Surrogate-model predictions

Calculations on C2/m TiO(201) on Pm-3m Pd3Sn(110) with ML-predicted r2SCAN+rVV10 yield an ideal work of separation of 3 J/m^2.